Estimates, from a fitted model

ML-estimated static dielectric constant ε(0)
PrZn4B3O10, 10
K2TeMoO6, 11
Dy3Nb0.05Ta0.95O7, 22
Mg3Ba3Si8O22, 7.7
YbNdO3, 23
NaVHgO4 (space group Cmcm), 10
WBi4Zn2O10, 48
NbTiBiO6, 90
BaMnY2O6, 19
ZnAlSiO5H, 7.5
BaSe0.8O0.2, 14
monoclinic double perovskite HoSr2SbO6, 16
Bi4YbBO9, 40
Cs0.95K0.05Br, 6.6
SrTi0.93Nb0.07O3, 300
Sr3PTe3, 13
ErLa3Al4O12, 23
Ca3SiHg6O8, 12
Sn0.92Sb0.08O2, 13
GdBa2PO6, 19
Bi3FeTa6Tm4O27, 41
Pb0.29Cd0.71F2 (space group Fm-3m), 12
CaZr0.998Fe0.002O3, 34
MnSn4F10, 16
Mg0.96Fe0.04O, 11
MoY6S12, 19
Zn8Ta7PrO27, 21
LiBrO3, 6.6
RbCN, 4.7
FeTi2O4, 18
TiCaSeO6, 16
Fe0.9Sr0.1MnO3 (space group Pnma), 25